Compound; Space group; System; Functional; Remark; Result
TaBaTeO₆; No. 163; -; ML-r²SCAN; -; energy of formation -2.36 eV/atom
VBaO₃; No. 11; -; ML-r2SCAN+U; without LO-TO splitting; top optical phonon 833 cm-1
SiSeS; No. 14; aluminum at the silicon position (Al_Si); an ML model of the study of a defect (r2SCAN+rVV10, against HSE06's band edges, with one trapped carrier's self-interaction removed); further charges may be stable; defect's formation energy in mid-gap, under the growth that favours it 0.25 eV
CrVB₈; No. 10; -; ML-r2SCAN+rVV10; -; shear modulus 247 GPa